Output of a DFT surrogate for materials that may not exist.

[ML-r2SCAN meta-GGA] Rb3Ag(SeO4)2 (space group P-3m1): E_coh with spin-orbit coupling = 3.63 eV/atom